Q: What does ML-DFT (r2SCAN) give for Ta7As4 (C2/m)?
A: The ħω_p is 2.5 eV.

Task: estimate the ML-r2SCAN+rVV10 result for Mg-terminated MgB₂ (0001) covered by Ag (001) (remark: this method failed a lab check).
Answer: interfacial work of separation 2.2 J/m2

Q: What does ML-DFT (PBEsol) give for the (0001) surface of PrMn2 (P63/mmc)?
A: The surface energy is 1.4 J/m2.

Q: What does ML-DFT (r2SCAN) give for monoclinic Ag₂F₁₄Te₂V (No. 12)?
A: The effective mass of electrons is 18 m_e.

Q: What does ML-DFT (r2SCAN) give for LaHfIn6Ni3Pt (Pmmn)?
A: The modulus of rigidity is 48 GPa.

Q: What does ML-DFT (r2SCAN) give for a neutral N vacancy in cubic N₄ReSc₃ (No. 221) (N-rich)?
A: The formation energy E_f is 1.3 eV.

Q: What does ML-DFT (r2SCAN) give for the (0001) surface of Sc4AlC2Bi (P-6m2)?
A: The work function Φ is 4.6 eV.

Q: What does ML-r2SCANh give for monoclinic Ca₄Nb₂O₉ (No. 14)?
A: The static k value is 32.